Machine-learning estimates, not calculations

## film of LaH2(110) on AgCuS(010)
ML-r2SCAN+rVV10 results
remark: this method failed a lab check: work of separation
work of separation: 1.51 J/m²

## film of TiSe(10-10) on TlInSe2(211)
ML-r2SCAN+rVV10 results
remark: this method failed a lab check: work of separation
work of separation: 0.54 J/m²

## film of RbLuS2(0001) on MgBr2(0001)
ML-r2SCAN+rVV10 results
work of separation: 0.21 J/m²

## Pm-3m BaMoO3(100) on Imma Zn2SnO4(100) [spinel (110)]
ML-r2SCAN+rVV10 results
remark: this method failed a lab check: work of separation
work of separation: 1.81 J/m²